formula  functional  remark  ideal work of separation [J/m^2]
hexagonal WSe2 (0001) covered by rhombohedral TlBiS2 (01-12)  ML-r2SCAN+rVV10  this method failed a lab check  0.31